According to ML-DFT (r2SCAN), Ca2Sc in Cmcm has an interband ε_2 at 0.5 eV of 56.

At the ML-DFT (r2SCAN) level, BaSrSn6 in P-3m1 shows a lowest plasmon energy of 11.8 eV.

According to ML-DFT (r2SCAN), MgPt3Au2 in Cmmm has an average interband contribution to Im(ε) in the 800–2500 nm range of 35.1.

At the ML-r2SCAN+rVV10 level, Sr2SiS4 in Ama2 shows a transverse elastic wave velocity v_t of 2.58 km s⁻¹.

According to ML-r2SCAN + spin-orbit coupling, BaSi(VO4)2 in C2/m has a spin-splitting energy ΔE (CB) of 0.0 meV.

According to ML-DFT (r2SCAN), Zr3Sc7Pt4 in C2/m has an optical dielectric constant (real part, 633 nm) of -1.7.

According to ML-DFT (r2SCAN), Ga2HfO5 (0 1 1) in Cmcm has an energy of filled surface states above the top of the valence band of 0.263 eV.

At the ML-r2SCAN+U level, Cu2O3 (copper(III) oxide) in C2/m shows an elastic modulus of 103 GPa.

At the ML-r2SCAN+U shifted to the HSE06 gap level, Ni2Pd3RhF13 in Fmm2 shows a direct optical absorption coefficient α at λ = 589 nm of 0.0 per μm.

At the ML-DFT (r2SCAN) level, Ti2AuC in P4/nmm shows a magnetization M of 0.001 μ_B/atom.

According to ML-DFT (r2SCAN), YScCr8Ni2Pd14 in Cm has an electronic DOS g(E_F) of 0.70 per eV per atom.

According to ML-r2SCAN+rVV10, Tl3Sn2NpS6 in C2/m has a maximum integrated spin magnetization within an atomic sphere of 2.79 Bohr magnetons.